Estimated by a model fitted to DFT

Formula & Method & Remark & Ideal work of separation [J/m^2] \\
\hline
Pnma Pt2Ge3(001)/Fm-3m BaSe(100) interface & ML-r2SCAN+rVV10 & this method failed a lab check: work of separation & 0.7 \\
Fm-3m Pb(100)/Fm-3m KI(100) interface & ML-r2SCAN+rVV10 & this method failed a lab check: work of separation & 0.3 \\
Pm-3m PrCd(110) on Pm-3n Nb3Au(100) & ML-r2SCAN+rVV10 & - & 2.8 \\
Pm-3m TbZn(111)/Pm-3m TmAu(100) interface & ML-r2SCAN+rVV10 & - & 2.7 \\
R-3m CaCN2(01-12)/Pa-3 FeS2(100) interface & ML-r2SCAN+rVV10 & - & 0.5 \\
Im-3m W(100) on F-43m InSb(100) & ML-r2SCAN+rVV10 & this method failed a lab check: work of separation & 3.3 \\
P63/mmc Ti3Al(10-10)/F-43m NiMnSb(111) interface & ML-r2SCAN+rVV10 & - & 3.6 \\
Pm-3m NbIr3(111)/Pm-3m MgAg(110) interface & ML-r2SCAN+rVV10 & - & 3.4 \\